{"formula": "Rh(001) on AlN(11−20) (wurtzite structure)", "xc": "ML-r2SCAN+rVV10 with HSE06 band edges", "Schottky barrier height for electrons [eV]": 3.32}
{"formula": "As3O9Sc", "sg": "Cc, No. 9", "case": "O monovacancy", "xc": "ML-DD-RSH-CAM", "remark": "further charges may be stable", "(0/+) defect level above the top of the valence band [eV]": 3.68}
{"formula": "As4Be3K2Si", "sg": "C222, No. 21", "xc": "ML-hybrid DFT (HSE06)", "predicted bandgap energy [eV]": 1.22}
{"formula": "PbO2", "sg": "P21/c", "case": "Sm on Pb's site", "xc": "ML-PBE0", "remark": "further charges may be stable; 4f levels left out", "(−/0) defect level above the top of the valence band [eV]": 0.43}
{"formula": "(110)-oriented Al2Se5 surface", "sg": "I4/m, No. 87", "xc": "ML-r2SCAN+rVV10", "surface energy γ [J/m²]": 0.28}
{"formula": "CaO12SiSr3V", "sg": "I4/mcm, No. 140", "case": "Li substitutional on Ca", "xc": "ML-r2SCAN with HSE06 band edges", "remark": "further charges may be stable", "(−/0) defect level above the top of the valence band [eV]": 1.09}
{"formula": "MoP(10-10) (P-6m2) on a FePt(100) (P4/mmm) substrate", "xc": "ML-r2SCAN+rVV10", "remark": "this method failed a lab check", "work per unit area to separate the interface into two free surfaces [J/m²]": 3.77}
{"formula": "(112)-oriented ordered Ga0.5Al0.5As surface", "sg": "P-4m2, No. 115", "case": "from the bulk band edges", "xc": "ML-DFT (r2SCAN)", "ionisation energy [eV]": 5.37}
{"formula": "AsFe3", "sg": "Cmcm, No. 63", "xc": "ML-r2SCAN+rVV10", "remark": "without LO-TO splitting", "ω_max(Γ) [1/cm]": 294}
{"formula": "Al0.56Si0.44O1.32N0.27 glass", "xc": "ML-r2SCAN+rVV10", "remark": "a learned potential made the glass", "Young's modulus [GPa]": 135}
{"formula": "AsBe2P3Si2", "sg": "C2, No. 5", "case": "B in an interstitial position", "xc": "an ML model of the study of a defect (r2SCAN, against HSE06's band edges)", "remark": "further charges may be stable", "E_f(defect) at EF = (EV + EC)/2 for the most favorable chemical potentials [eV]": 4.23}
{"formula": "Sb2Te2Se(0001) (R-3m)/TiO2(100) (P4_2/mnm) heterointerface", "xc": "ML-r2SCAN+rVV10 with HSE06 band edges", "VBM of Sb2Te2Se relative to TiO2 [eV]": 3.05}